Machine-learning estimates, not calculations

Crystal, Theory, Interface separation energy [J m-2]
palladium diantimonide (110) grown on yttrium dihydride (111), ML-predicted r2SCAN+rVV10, 1.63
tellurium(10-10) grown on trigonal germanium dioxide (10-11), ML-predicted r2SCAN+rVV10, 0.6
Fm-3m Ni(100) on I4/mcm CuAl2(101), ML-predicted r2SCAN+rVV10, 4.26
P42/mnm MoO2(001) on Pm-3m YbIn(100), ML-predicted r2SCAN+rVV10, 2.36